Predictions of a model fitted to DFT for possibly hypothetical materials (not calculations).

At the ML-r2SCAN+rVV10 level, the (100) surface of Hg7ZnTe8 [F-43m] (from the bulk band edges) shows a VBM depth below vacuum of 4.98 eV.